Neural-network predictions (not simulated directly):

Compound	Symmetry	System	Method	VBM depth below vacuum [eV]
Nb4XeF22	P1	(001) surface, from the bulk band edges	ML-r2SCAN	9.77
LiLa2AgSe4	P-1, #2	(10-2) surface, from the bulk band edges	ML-r2SCAN	5.13
SrCaCdBi2	Cmc21, #36	(100) surface, from the bulk band edges	ML-r2SCAN+rVV10	3.62
Ba2PO5	Pnma, #62	(001) surface, from the bulk band edges	ML-r2SCAN	4.50
yttrium aluminium monoclinic (Y4Al2O9)	-	(10-1) surface, from the bulk band edges	ML-HSE06	7.11
LuTaO4	P2/c	(11-2) surface, from the bulk band edges	ML-HSE06	8.54
Gd10FeS21	Pm, #6	(023) surface, from the bulk band edges	ML-r2SCAN+rVV10	5.06
ScO(OH)	I4/m	(310) surface, from the bulk band edges	ML-HSE06	7.24
GdCuO2	R-3m	(01-12) surface, from the bulk band edges	ML-r2SCAN	4.70
Ca3Hf2O7	Cmcm, #63	(041) surface, from the bulk band edges	ML-HSE06	6.45
VRuF6	R-3, #148	(0001) surface, from the bulk band edges	ML-r2SCAN+U	6.88
MgBaZn2S4	Pbca, #61	(100) surface, from the bulk band edges	ML-HSE06	6.06